Estimated by a model fitted to DFT

2H-AlN, Ni atom occupying an Al site paired with a Li_i interstitial
functional: ML-predicted HSE06
remark: shallow levels aren't counted
-1/-2 transition level relative to the CBM (downward): 0.01 eV